Compound; Symmetry; Theory; Shear modulus G [GPa]
monoclinic CuCo2(PO4)2; #13; ML-r2SCAN+U; 45.7